{"compound": "tetragonal intermetallic AgZn7", "space_group": "P4/nmm", "method": "ML-r2SCAN", "formation energy [eV/atom]": 0.02}
{"compound": "NbTe", "space_group": "Pnma", "method": "ML-r2SCAN", "mean linear CTE at 300 K [ppm/K]": 10.8}
{"compound": "tetragonal intermetallic Ho5Ni2Bi", "space_group": "I4/mcm", "method": "ML-r2SCAN", "Drude plasma frequency [eV]": 2.12}
{"compound": "CsDy2AuS2Cl9", "space_group": "C2/m", "method": "ML-r2SCAN+rVV10", "hole mass [m_0]": 10.8}
{"compound": "NiSi(001)/Ge(100), lattice match 2", "method": "ML-r2SCAN+rVV10", "remark": "this method failed a lab check", "work of separation W_sep [J/m2]": 2.08}
{"compound": "Si18Sb28Te54 glass", "method": "ML-r2SCAN with HSE06's shift", "remark": "a learned potential made the glass; this method failed a lab check", "estimated optical band gap E_g from the Tauc plot [eV]": 0.86}
{"compound": "Cr4AuC3O8", "space_group": "P-421c", "method": "ML-PBEsol+U", "remark": "without LO-TO splitting", "highest phonon wavenumber at q = 0 (without LO–TO splitting) [cm-1]": 1541}
{"compound": "cubic intermetallic ZrTaAl4", "space_group": "F-43m", "method": "ML-r2SCAN", "estimated E_g [eV]": 0.00}